Machine-learning estimates, not calculations

We ran ML-estimated HSE06 on a nearest-neighbor pair of a C atom at an interstitial site and Sn on the C site in 4H-SiC in P63mc and found that its complex binding energy for total charge +1 is 1.04 eV. We ran ML-predicted HSE06 on Nb occupying one Al site paired with a single Mo atom replacing Al at nearest-neighbour distance in θ-Al2O3 and found that its stabilization energy of the pair in Mo_Al(0) + Nb_Al(0) → Mo_Al–Nb_Al(0) is 0.56 eV. We ran estimated HSE06 on Sn substituting for Zr in the first coordination shell of one Sc atom in place of a host Zr atom in monoclinic ZrO2 and found that its binding energy of the pair in charge state +1 is 0.18 eV. We ran ML-DFT-HSE06 on an interstitial vanadium atom paired with an interstitial Cu atom in wurtzite zinc oxide in P6₃mc and found that its binding energy of the complex for Cuᵢ (q = +1) + vanadiumᵢ (q = +1) + e⁻ → (Cuᵢ-vanadiumᵢ) (q = +1) (> 0 is attractive) is 0.07 eV. We ran surrogate r2SCAN on arsenic migration by the interstitial mechanism in ZrSiO4 in I41/amd (zircon-type, charge 0) and found that its activation energy for migration is 0.51 eV. We ran ML-estimated r2SCAN on Fe on the Be site paired with a Be vacancy in the -4 charge state in BeO (wurtzite) and found that its hopping barrier for long-range diffusion is 1.95 eV. When a carbon atom occupying an oxygen site paired with substitutional copper on the silicon sublattice in quartz (SiO2) in P3221 is calculated with estimated HSE06 (remark: shallow levels aren't counted), the transition level above valence band (-1/-2) is 5.93 eV. When Re migration by the vacancy mechanism in BAs in F-43m (zinc-blende, on B's site, paired with a vacancy of B, charge -2) is calculated with ML-r2SCAN, the migration barrier is 3.36 eV. When the Al_Ga-N_i pair in zinc-blende GaSb is calculated with ML-HSE06, the charge-conserving binding energy for Al_Ga(0) + N_i(+1) → Al_Ga–N_i(+1) is 0.27 eV. When O substituting for N as a nearest neighbour of the Li interstitial in wurtzite GaN is calculated with ML-HSE06 (remark: shallow levels aren't counted), the energy of the +2/0 transition above the valence band top is 3.09 eV. When an extra O atom between lattice sites and the Al-on-Hf substitution on neighbouring sites in polar orthorhombic HfO2 is calculated with surrogate HSE06, the association energy for Al_Hf(-1) + O_i(+2) → Al_Hf–O_i(+1) is 1.55 eV. When the Lu-on-B substitution and Zn at a site normally held by B side by side in h-BN is calculated with ML-HSE06, the energy lowering upon pairing, Lu_B(0) + Zn_B(0) → Lu_B–Zn_B(0) is 0.96 eV. We ran surrogate HSE06 on As on Si's site next to interstitial F in HfSiO4 in I41/amd and found that its binding energy (positive if they attract) (Fermi level at the valence band's top) is -0.51 eV. When interstitial Ru atoms [+2] in zinc-blende CdTe is calculated with surrogate r2SCAN, the migration barrier is 0.93 eV. When the 1NN complex of a single La atom replacing Zn with Fe substituting for Zn in crystalline InGaZnO4, with Ga and Zn ordered in rows is calculated with ML-estimated HSE06, the binding energy with the Fermi level at the conduction band's bottom is 0.19 eV. We ran surrogate HSE06 on a complex of C on the N sublattice and the C_N substitutional defect at nearest-neighbour separation in β-Si3N4 and found that its binding energy of the pair in charge state +2 is 0.44 eV. When In on Ga's site next to Zn on Ga's site in beta-Ga2O3 is calculated with surrogate HSE06 (remark: shallow levels aren't counted), the 0/-1 ionization level above the VBM is 0.98 eV. We ran ML-predicted HSE06 on Cl on Si's site next to Li on Si's site in diamond cubic Si in Fd-3m (remark: shallow levels aren't counted) and found that its +1/0 level, VBM-referenced is 0.78 eV. We ran ML-r2SCAN on the +2 state of interstitial Zr in SiGe in F-43m (ordered zinc-blende) and found that its migration barrier is 1.95 eV. When Hf on In's site next to S on As's site in In0.5Ga0.5As, with In and Ga in alternate (001) planes (the real alloy is mostly random) is calculated with ML-HSE06 (remark: shallow levels aren't counted), the +2/0 ionization level above the VBM is 0.52 eV. When a complex of silver in place of one germanium atom and interstitial manganese in diamond-cubic Ge in Fd-3m is calculated with estimated HSE06 (remark: shallow levels aren't counted), the ε(+1/0) measured down from the conduction band edge is 0.58 eV. When a nearest-neighbor pair of a Cr_i interstitial and F substituting for As in zinc-blende GaAs is calculated with ML-HSE06, the reaction energy gain for F_As(0) + Cr_i(0) + e⁻ → F_As–Cr_i(-1) is 1.42 eV. We ran ML-estimated HSE06 on the nearest-neighbour pair of Cl substituting for N and the Y_Al substitutional defect in 2H-AlN and found that its binding energy of the 0 complex is 0.4 eV. We ran ML-estimated r2SCAN on C_N–V_N pair [+2] in orthorhombic Si2N2O and found that its long-range migration barrier is 3.82 eV.